These calculated values have been blurred a little, so none is exact

At the approximate HSE06 level, Sn on Hf's site next to interstitial N in m-HfO2 (remark: Sn_Hf–N_i(+5) may not be converged; N_i can rearrange into a lower defect) shows a binding energy with the Fermi level at the host's own trapped hole's level of 0.66 eV.